Estimates for ideal, clean interfaces

When W2C(101) on RbO(001) is calculated with ML-predicted r2SCAN+rVV10 (remark: this method failed a lab check: work of separation), the work of separation is 0.44 J m⁻².